# Values estimated by a neural network (not simulated directly)

| Compound | Symmetry | Theory | Reflectivity at 450 nm [%] |
|---|---|---|---|
| orthorhombic Er2Ni6Te3 | P2_12_12, no. 18 | ML-DFT-r2SCAN | 41.5 |
| Hf10Ga3Ge3CS | P63/mcm | ML-DFT-r2SCAN | 47.5 |
| Sr2Pt6AlTi | R-3m | ML-DFT-r2SCAN | 53.2 |
| tetragonal LaMg2GaGe | I4mm, no. 107 | ML-DFT-r2SCAN | 49.7 |
| hexagonal Sc3Cu2In3 | P-62m, no. 189 | ML-DFT-r2SCAN | 46.3 |
| Ba2Pt4GaGe3 | P-4m2 | ML-DFT-r2SCAN | 47.0 |
| orthorhombic Ir2GeSb | Pmc2_1, no. 26 | ML-DFT-r2SCAN | 46.6 |
| rhombohedral Ba3SrMg8 | R3m, no. 160 | ML-DFT-r2SCAN | 53.5 |
| orthorhombic NiBe2 | Pnma, no. 62 | ML-DFT-r2SCAN | 48.6 |
| cubic Sr2MgAu2 | Pm-3, no. 200 | ML-DFT-r2SCAN | 62.2 |
| tetragonal Ag3Pd4Al | P4/mmm, no. 123 | ML-DFT-r2SCAN | 54.2 |
| hexagonal CaCu6Ga4 | P-6m2, no. 187 | ML-DFT-r2SCAN | 56.0 |